compound	symmetry	method	predicted bandgap [eV]
MgHg2Be2Te5	P1, triclinic	ML-r2SCAN+rVV10	1.6